CuSiF6 (space group P-1) | ML-r²SCAN and HSE06 | clamped-ion dielectric permittivity ε(∞): 2.10